{"compound": "V3B2 on InP(001)", "method": "ML-DFT-r2SCAN", "specific interfacial energy [J m⁻²]": 0.87}
{"compound": "ZnO (101̄0)–Nb₃Ge interface", "method": "ML-DFT-r2SCAN", "specific interfacial energy [J m⁻²]": 0.19}
{"compound": "ZnS (110)–V interface", "method": "ML-DFT-r2SCAN", "specific interfacial energy [J m⁻²]": 0.09}
{"compound": "InAlP₂ (001)–Mg₂La interface", "method": "ML-DFT-r2SCAN", "specific interfacial energy [J m⁻²]": -1.28}
{"compound": "ScPt3 on GaN(0001)", "method": "ML-DFT-r2SCAN", "specific interfacial energy [J m⁻²]": 1.16}
{"compound": "Si (001)–ScRh interface, with interfacial Zn", "method": "ML-DFT-r2SCAN", "specific interfacial energy [J m⁻²]": 0.47}
{"compound": "GaAs (110)–Y₂C interface", "method": "ML-DFT-r2SCAN", "specific interfacial energy [J m⁻²]": -1.59}
{"compound": "InAlAs₂ (001)–ZrOs interface", "method": "ML-DFT-r2SCAN", "specific interfacial energy [J m⁻²]": 0.55}
{"compound": "ZnSe (001)–TiPt₈ interface", "method": "ML-DFT-r2SCAN", "specific interfacial energy [J m⁻²]": 0.94}
{"compound": "H-terminated diamond (111)–VNi₂Ga interface", "method": "ML-DFT-r2SCAN", "specific interfacial energy [J m⁻²]": 0.50}
{"compound": "Au5Sn on Ga2AsP(001)", "method": "ML-DFT-r2SCAN", "specific interfacial energy [J m⁻²]": 0.39}
{"compound": "ZnS (001)–Ir₂Si interface", "method": "ML-DFT-r2SCAN", "specific interfacial energy [J m⁻²]": 1.36}
{"compound": "InAlAs₂ (001)–YCu₂ interface", "method": "ML-DFT-r2SCAN", "specific interfacial energy [J m⁻²]": -0.78}
{"compound": "TiGa3 on GaSb(001)", "method": "ML-DFT-r2SCAN", "specific interfacial energy [J m⁻²]": 1.09}
{"compound": "TaIr3 on α-Ga2O3(0001)", "method": "ML-DFT-r2SCAN", "specific interfacial energy [J m⁻²]": 2.02}
{"compound": "Ge (001)–LaPt₅ interface", "method": "ML-DFT-r2SCAN", "specific interfacial energy [J m⁻²]": 0.00}
{"compound": "Si (111)–Ti₂AlC interface", "method": "ML-DFT-r2SCAN", "specific interfacial energy [J m⁻²]": -0.42}
{"compound": "Si (001)–ZrC interface", "method": "ML-DFT-r2SCAN", "specific interfacial energy [J m⁻²]": 1.11}
{"compound": "Be5Au on GaN(0001)", "method": "ML-DFT-r2SCAN", "specific interfacial energy [J m⁻²]": -0.71}
{"compound": "Si (001)–TiPdGe interface, with interfacial La", "method": "ML-DFT-r2SCAN", "specific interfacial energy [J m⁻²]": 0.38}
{"compound": "6H-SiC (0001)–VP₄ interface", "method": "ML-DFT-r2SCAN", "specific interfacial energy [J m⁻²]": 1.70}
{"compound": "Si (001)–VP interface", "method": "ML-DFT-r2SCAN", "specific interfacial energy [J m⁻²]": 1.70}
{"compound": "BeTe (110)–FeGe interface", "method": "ML-DFT-r2SCAN", "specific interfacial energy [J m⁻²]": 1.67}
{"compound": "c-BN (110)–Tl interface", "method": "ML-DFT-r2SCAN", "specific interfacial energy [J m⁻²]": 3.49}